1L SnSe$_{2}$ in contact with Ru(10-11) was studied in ML-r²SCAN+rVV10 with HSE06 band edges (remark: this method failed a lab check), where its n-type Schottky barrier equals 0.37 eV.

Within ML-r²SCAN+rVV10 with HSE06 band edges, monolayer MoTe2 on Zn(10-10) (remark: this method failed a lab check) is found to have an n-type Schottky barrier of 0.61 eV.

Within ML-r²SCAN+rVV10 with HSE06 band edges, 1L BiOCl in contact with CoSi$_{2}$(111) (remark: this method failed a lab check) is found to have an n-type Schottky barrier of 0.24 eV.

Within ML-r²SCAN+rVV10 with HSE06 band edges, monolayer GeSe on PtTe (remark: this method failed a lab check) is found to have an n-type Schottky barrier of 1.42 eV.

monolayer Bi2Te3 on Ir(110) was studied in ML-r²SCAN+rVV10 with HSE06 band edges (remark: this method failed a lab check), where its n-type Schottky barrier equals -0.52 eV.

1L phosphorene in contact with Td-WTe$_{2}$ was studied in ML-r²SCAN+rVV10 with HSE06 band edges (remark: this method failed a lab check), where its n-type Schottky barrier equals 0.88 eV.

Within ML-r²SCAN+rVV10 with HSE06 band edges, 1L PdS$_{2}$ in contact with As(01-12) (remark: this method failed a lab check) is found to have an n-type Schottky barrier of 0.58 eV.

Within ML-r²SCAN+rVV10 with HSE06 band edges, monolayer InSe on Ag(110) (remark: this method failed a lab check) is found to have an n-type Schottky barrier of 0.10 eV.

Within ML-r²SCAN+rVV10 with HSE06 band edges, 1L HfS$_{2}$ in contact with Ag(110) (remark: this method failed a lab check) is found to have an n-type Schottky barrier of 0.23 eV.

Within ML-r²SCAN+rVV10 with HSE06 band edges, monolayer PtSe2 on ZrC(100) (remark: this method failed a lab check) is found to have an n-type Schottky barrier of 0.49 eV.

Within ML-r²SCAN+rVV10 with HSE06 band edges, 1L SnSe$_{2}$ in contact with Nb(110) (remark: this method failed a lab check) is found to have an n-type Schottky barrier of 0.59 eV.

Within ML-r²SCAN+rVV10 with HSE06 band edges, 1L WSSe (S side down) in contact with Os(0001) (remark: this method failed a lab check) is found to have an n-type Schottky barrier of 0.65 eV.